Surrogate-model predictions

[ML-HSE06] ferroelectric orthorhombic HfO2, Lu-on-Hf substitution with the Co_i defect as its nearest neighbour (remark: shallow levels aren't counted): +2/+1 ionization level above the VBM = 1.74 eV
[ML-HSE06] zinc-blende SiGe, O_Ge-Sc_Si complex, an ordered alloy (remark: shallow levels aren't counted): position of the +1/0 level above the VBM = 0.53 eV
[surrogate HSE06] 4H-SiC, nearest-neighbor pair of Sc at a Si site and substitutional Sc on the C sublattice: binding energy (attraction positive) for Sc_C(0) + Sc_Si(-1) → Sc_C–Sc_Si(-1) = 0.7 eV
[ML-HSE06] diamond-cubic Ge (Fd-3m), substitutional P on the Ge site paired with a single Mn interstitial at nearest-neighbour distance (remark: shallow levels aren't counted): transition level above valence band (+2/+1) = 0.29 eV
[surrogate HSE06] ZnO (P63mc), ruthenium migration by the interstitial mechanism, wurtzite, charge +1: long-range migration barrier = 0.9 eV
[surrogate HSE06] α-Al2O3, Fe on Al's site next to Fe on Al's site: binding energy of the -2 complex = -0.13 eV
[ML-estimated HSE06] beta-Ga2O3 (C2/m), Zr on Ga's site next to interstitial Cl: binding energy of the +2 complex = -0.18 eV
[ML-r2SCAN] NiSi2, vacancy-assisted As on Ni sites (with V_Ni), fluorite-type: long-range migration barrier = 2.98 eV
[ML-estimated HSE06] Hf0.5Zr0.5O2 in hafnia's polar orthorhombic form, with Hf and Zr in alternate (001) planes, extra, interstitial manganese atom beside a Cu_i interstitial (remark: shallow levels aren't counted): depth of the 0/-2 level below the CBM = 0.64 eV
[ML-HSE06] Si, 0 state of C(Si) diffusing via V(Si), diamond-cubic: rate-limiting migration barrier = 2.74 eV
[ML-predicted HSE06] Cu2O (Pn-3m), B occupying one Cu site in the first coordination shell of Sn substituting for Cu: energy released by the reaction B_Cu(+1) + Sn_Cu(+1) → B_Cu–Sn_Cu(+2) = -0.16 eV
[surrogate r2SCAN] C, Ti_C-V_C pair with charge +1, diamond-cubic: rate-limiting migration barrier = 8.64 eV
[ML-HSE06] wurtzite AlN, C on N's site next to interstitial Cl (remark: shallow levels aren't counted): transition level above valence band (0/-2) = 4.24 eV
[ML-predicted HSE06] ZnTe (F-43m), Si migration by the interstitial mechanism, zinc-blende, charge +2: migration barrier = 0.71 eV
[ML-predicted r2SCAN] Y3Al5O12, C_O-V_O pair in the -2 charge state, garnet: energy barrier for diffusion (excluding formation) = 3.52 eV
[surrogate HSE06] rutile TiO2 (P42/mnm), nearest-neighbour configuration of C substituting for O and a single O atom replacing Ti: binding energy of the 0 complex = 3.35 eV
[ML-HSE06] ZrO2 (P21/c), Na_int [+1], monoclinic: migration enthalpy = 2.32 eV
[ML-predicted HSE06] CaF2 (Fm-3m), nickel atom at an interstitial site beside interstitial fluorine (remark: shallow levels aren't counted): location of ε(+1/0) above the valence band edge = 4.09 eV
[ML-estimated HSE06] wurtzite GaN, W on Ga's site next to Y on Ga's site: reaction energy gain for W_Ga(+1) + Y_Ga(0) → W_Ga–Y_Ga(+1) = 0.2 eV
[estimated r2SCAN] rutile SnO2, Zr interstitial, q = +2: kinetic barrier to long-range diffusion = 1.43 eV
[ML-predicted HSE06] ZB GaAs, nearest-neighbour pair of Si substituting for As and a single La atom replacing Ga: charge-conserving binding energy for La_Ga(0) + Si_As(-1) → La_Ga–Si_As(-1) = -0.08 eV
[ML-estimated HSE06] beta-Si3N4 (P63/m), Lu substituting for Si paired with Fe at a site normally held by Si at nearest-neighbour distance (remark: shallow levels aren't counted): transition level above valence band (-1/-2) = 2 eV
[estimated HSE06] rock-salt MgO, single Ti atom replacing Mg next to substitutional Ti on the Mg site: defect-pair binding energy for Ti_Mg(+1) + Ti_Mg(+1) → Ti_Mg–Ti_Mg(+2) = -0.23 eV
[surrogate HSE06] bulk 2H-WSe2, complex of Ga on the Se site and a Re atom occupying a W site: binding energy (Fermi level at the conduction band's bottom) = 0.76 eV